Machine-learning estimates (not simulated directly):

With ML-r2SCAN, we obtain for Sr<sub>7</sub>TiGe<sub>7</sub>B<sub>14</sub>O<sub>44</sub> (Pnnm) (absolute temperature 300 K) an isotopically pure lattice thermal conductivity of 3.09 W/(m K).
With ML-r2SCAN, we obtain for CaGeAsP (Cc) a mean lattice thermal conductivity with one isotope of each element at 300 K by the Boltzmann equation in r2SCAN of 1.39 W/(m K).
With ML-r²SCAN+rVV10, we obtain for ZnCo<sub>3</sub>S<sub>4</sub> (P-4m2) (absolute temperature 300 K) an isotopically pure lattice thermal conductivity of 32.4 W/(m K).
Calculations on AuGaSiO<sub>5</sub> (Pnma) with ML-r2SCAN yield a mean lattice thermal conductivity with one isotope of each element at 300 K by the Boltzmann equation in r2SCAN of 8.4 W/(m K).